Surrogate-model predictions

| Crystal | Case | Method | Neutral binding energy [eV] |
|---|---|---|---|
| quartz-type GeO2 | substitutional Sn on the Ge site in the first coordination shell of the O_i defect | ML-estimated HSE06 | 0.01 |